Machine-learning estimates, not calculations

ML-r2SCAN+rVV10 predicts that tetragonal Ca₄As₂O(001) deposited on cubic zinc diselenide (100) has a work of separation of 1.57 J/m². ML-r2SCAN+rVV10 predicts that cubic HoMg(100) deposited on tetragonal Mo₅Ge₃(110) has a work of separation of 3.25 J/m². ML-r2SCAN+rVV10 gives the interface between ruthenium aluminide (110) and orthorhombic perovskite-type sodium tantalate (120) (remark: this method failed a lab check: a work of adhesion's change between two substrates) a work of separation of 1.15 J/m². ML-r2SCAN+rVV10 gives P4/mmm TaRu(101) on I-42d CuInTe2(103) (remark: this method failed a lab check: work of separation) a work of separation of 2.22 J/m².